compound, method, unrelaxed separation energy per unit area [J/m2]
single-layer HfSe2 supported on IrTe2, ML-r2SCAN+rVV10, 0.3